Machine-learning estimates, not calculations

cubic Laves phase ScNi$_2$(111)/tetragonal Ni$_3$P(110) by estimated r²SCAN+rVV10 → separation work 3.44 J m⁻²
Au(111)/Mo$_5$Si$_3$(101) (W5Si3 type) by estimated r²SCAN+rVV10 (remark: this method has passed no lab check, and failed one on pairs that react) → ideal work of separation (W$_{sep}$) 2.74 J m⁻²
rhombohedral Cs$_2$O(0001)/rhombohedral RhF$_3$(0001) by estimated r²SCAN+rVV10 → separation work 1.43 J m⁻²
CsCl-type TbZn(110)/rhombohedral CaMgC$_2$O$_6$(10$\bar{1}$1) by estimated r²SCAN+rVV10 (remark: this method failed a lab check: work of separation) → separation work 0.94 J m⁻²
CuZn(110)/BeAl$_2$O$_4$(101) (olivine type) by estimated r²SCAN+rVV10 (remark: this method failed a lab check: a work of adhesion's change between two substrates) → ideal work of separation (W$_{sep}$) 0.88 J m⁻²
Pmmn Cu3Sn(021) on P63/mcm Zr5Al3C(10-10) by estimated r²SCAN+rVV10 → separation work 2.75 J m⁻²
Pm-3m SrTl(100) on P63/mcm Hf5Si3(0001) by estimated r²SCAN+rVV10 → separation work 2.41 J m⁻²
orthorhombic CoB(001)/anti-PbCl2-type Cs$_2$S(100) by estimated r²SCAN+rVV10 (remark: this method failed a lab check: work of separation) → separation work 0.69 J m⁻²
R-3m PdCoO2(01-15) on Fd-3m LaRu2(111) by estimated r²SCAN+rVV10 → separation work 3.28 J m⁻²
Al(111)/Ca-terminated CaTiO$_3$(010) (orthorhombic perovskite type) by estimated r²SCAN+rVV10 (remark: this method failed a lab check: a work of adhesion's change between two substrates) → ideal work of separation (W$_{sep}$) 1.12 J m⁻²
monoclinic TaSe$_3$(10$\bar{2}$)/trigonal Zr$_5$Te$_6$(11$\bar{2}$0) by estimated r²SCAN+rVV10 → separation work 1.19 J m⁻²
fcc Ac(100)/orthorhombic Nb$_5$B$_6$(010) by estimated r²SCAN+rVV10 → separation work 2.43 J m⁻²
orthorhombic SrSi$_6$N$_8$(010)/orthorhombic Ca$_2$Si(001) by estimated r²SCAN+rVV10 → separation work 1.88 J m⁻²
rhombohedral NiS(10$\bar{1}$1)/L12 CuAu$_3$(111) by estimated r²SCAN+rVV10 → separation work 1.66 J m⁻²
Fm-3m Au(100) on Pnma ScAlO3(001) by estimated r²SCAN+rVV10 (remark: this method failed a lab check: work of separation) → separation work 0.9 J m⁻²
Fm-3m PbS(111) on P-3m1 HfSe2(0001) by estimated r²SCAN+rVV10 → separation work 0.24 J m⁻²
CrB-type TaB(010)/hexagonal CuScO$_2$(10$\bar{1}$0) by estimated r²SCAN+rVV10 (remark: this method failed a lab check: work of separation) → separation work 2.83 J m⁻²
tetragonal V$_3$B$_2$(110)/tetragonal Ir$_3$Si(110) by estimated r²SCAN+rVV10 → separation work 6.56 J m⁻²
Pm-3m MgAu(111) on Imm2 SrSi6N8(010) by estimated r²SCAN+rVV10 (remark: this method failed a lab check: work of separation) → separation work 1.57 J m⁻²
NaCl-type NdTe(100)/hexagonal Ti$_2$GaC(10$\bar{1}$0) by estimated r²SCAN+rVV10 → separation work 1.29 J m⁻²
orthorhombic InI(010)/monoclinic Ga$_4$GeO$_8$(20$\bar{1}$) by estimated r²SCAN+rVV10 → separation work 0.42 J m⁻²
C2/m TaTe2(20-1) on P63mc Ru7B3(0001) by estimated r²SCAN+rVV10 → separation work 2.41 J m⁻²
P6/mmm LaZn5(10-10) on P21/c Ca3WO6(010) by estimated r²SCAN+rVV10 (remark: this method failed a lab check: work of separation) → separation work 1.81 J m⁻²
Fm-3m Rh(100) on P63/mcm Hf5Ge3(0001) by estimated r²SCAN+rVV10 → separation work 5.44 J m⁻²
orthorhombic Zr$_2$Se(100)/cubic ZrB$_{12}$(110) by estimated r²SCAN+rVV10 → separation work 2.76 J m⁻²
Fm-3m PtSn2(111) on Pm-3m NbIr3(111) by estimated r²SCAN+rVV10 → separation work 2.81 J m⁻²
cubic Ni$_3$Ge(110)/orthorhombic NaAlF$_4$(010) by estimated r²SCAN+rVV10 (remark: this method failed a lab check: work of separation) → separation work 0.88 J m⁻²
L21 Co$_2$FeGa(100)/monoclinic Gd$_3$BiO$_3$(100) by estimated r²SCAN+rVV10 (remark: this method failed a lab check: work of separation) → separation work 2.27 J m⁻²
Pm-3m HfRu(100) on I4/mmm In(110) by estimated r²SCAN+rVV10 → separation work 3.68 J m⁻²
C2/m Ni3Sn4(001) on Cmcm ZrGe2(010) by estimated r²SCAN+rVV10 → separation work 2.3 J m⁻²
tetragonal MoSi$_2$(110)/cubic GaAs(111)A by estimated r²SCAN+rVV10 (remark: this method failed a lab check: work of separation) → separation work 1.51 J m⁻²
PbFCl-type NdOCl(001)/cubic SrSe(100) by estimated r²SCAN+rVV10 → separation work 0.25 J m⁻²